Q: What does ML-r2SCAN give for TiCr4 (space group I4/m, tetragonal)?
A: The reflectance (650 nm) is 55.0 %.

Q: What does ML-r2SCAN give for YMn2Al5Pt5Rh6 (space group P63/mmc, hexagonal)?
A: The reflectance (650 nm) is 56.7 %.

Task: estimate the ML-r2SCAN result for La7Cu3 (space group C2/m, monoclinic).
Answer: reflectance (650 nm) 68.5 %

Q: What does ML-r2SCAN give for Ta2RuAl3 (space group P63/mmc, hexagonal)?
A: The reflectance (650 nm) is 53.3 %.

Q: What does ML-r2SCAN give for CaYRh2Pt (space group C2, monoclinic)?
A: The reflectance (650 nm) is 56.5 %.

Q: What does ML-r2SCAN give for Cs3Hf8Ag3Bi10 (space group Im-3m, cubic)?
A: The reflectance (650 nm) is 43.6 %.

Q: What does ML-r2SCAN give for Ta2Os6B (space group Fm-3m, cubic)?
A: The reflectance (650 nm) is 48.5 %.

Task: estimate the ML-r2SCAN result for MnPtGe3 (space group I4mm, tetragonal).
Answer: reflectance (650 nm) 58.0 %

Q: What does ML-r2SCAN give for TiMnRu2 (space group Fm-3m, cubic)?
A: The reflectance (650 nm) is 56.1 %.

Task: estimate the ML-r2SCAN result for Sb2PtS (space group Cmcm, orthorhombic).
Answer: reflectance (650 nm) 53.2 %

Task: estimate the ML-r2SCAN result for Y3Au2Mg7 (space group R-3m).
Answer: reflectance (650 nm) 58.3 %

Task: estimate the ML-r2SCAN result for Hf4AgSnGeIr (space group Pmm2).
Answer: reflectance (650 nm) 50.8 %